These calculated values have been blurred a little, so none is exact

approximate HSE06 hybrid DFT run on argutite (germania), arsenic–arsenic complex (As_Ge–As_Ge) finished: pairing energy (neutral pair from neutral constituents, positive = bound) = 1.3 eV
approximate HSE06 hybrid DFT run on 2H-aluminum nitride, carbon–sulfur complex (C_N–S_N) finished: pairing energy (C_N⁻ + S_N⁺ ⇌ (C_N–S_N)⁰, positive = bound) = 0.08 eV